Neural-network predictions for real and hypothetical materials (not first-principles results).

Calculations on ZnSiAsP (space group No. 71) with ML-DFT-HSE06 yield an electronic permittivity of 10.

With ML-r2SCAN+rVV10 with HSE06 band edges, we obtain for InGaAs2(112) [P-4m2] [zincblende (110)] covered by InGaP2(100) [P-4m2] [zincblende (110)] a valence offset (film less substrate) of -0.5 eV.

Calculations on HfZn2CaSe4 (space group No. 121) with ML-r2SCANh (remark: without LO-TO splitting) yield a highest zone-center phonon of 247 cm-1.

With ML-r2SCAN with HSE06 band edges, we obtain for the YPt2/β-Ga2O3(001) interface (remark: this method failed a lab check) an electron barrier of 0.1 eV.